According to ML-r2SCAN with hybrid band edges, a-La$_{0.5}$P$_{0.5}$O$_{1.45}$N$_{0.36}$/AlGaAs$_{2}$ (remark: a learned potential made the glass; this method failed a lab check) has an electron barrier of 2.13 eV.